Estimates for ideal, clean interfaces

At the ML-predicted r²SCAN+rVV10 level, K3Bi (10-10) grown on LaYO3 (110) shows an ideal work of separation (W_sep) of 0.73 J/m2. At the ML-predicted r²SCAN+rVV10 level, Fm-3m Ag(110) on R-3m MoB2(10-11) shows an ideal work of separation (W_sep) of 2.46 J/m2. At the ML-predicted r²SCAN+rVV10 level, NbP (001) grown on CuS (0001) shows an ideal work of separation (W_sep) of 3.48 J/m2. At the ML-predicted r²SCAN+rVV10 level, Pmmn TaNi3(010) on Cmcm Pd3S(001) shows an ideal work of separation (W_sep) of 4.43 J/m2.